1. Zn₄Ru₂Th₃ [#189]: ML-r²SCAN formation energy -0.41 eV/atom
2. Al₄Na₂₀H₇F₂₅ [#146]: ML-r²SCAN formation energy -2.65 eV/atom
3. La2Pd3Fe [R-3m]: ML-r²SCAN formation energy -0.57 eV/atom
4. Ca(AlF4)F [C2/c]: ML-r²SCAN formation energy -3.92 eV/atom
5. Ti2GaAl6 [C2/m]: ML-r²SCAN formation energy -0.32 eV/atom
6. ZrYLiON₂ [#44]: ML-r2SCAN+rVV10 formation energy -2.24 eV/atom
7. FrCaAsO4 [P21/m]: ML-r²SCAN formation energy -2.22 eV/atom
8. Ru₇AgS₁₄ [#147]: ML-r2SCAN+rVV10 formation energy -0.57 eV/atom
9. ZrSc₃C₄ [#221]: ML-r²SCAN formation energy -0.56 eV/atom
10. NiCoFe₂ [#155]: ML-r²SCAN formation energy -0.05 eV/atom
11. InZnEr [#186]: ML-r²SCAN formation energy -0.57 eV/atom
12. InPd₂Tm₂ [#127]: ML-r²SCAN formation energy -0.96 eV/atom
13. Ti3Co4As4 [Pm]: ML-r²SCAN formation energy -0.61 eV/atom
14. GaAu₁₁Sr [#12]: ML-r²SCAN formation energy -0.24 eV/atom
15. NiRe₃ [#194]: ML-r2SCAN+rVV10 formation energy -0.08 eV/atom
16. FeLi₂Cl₄ [#47]: ML-r2SCAN+U formation energy -1.69 eV/atom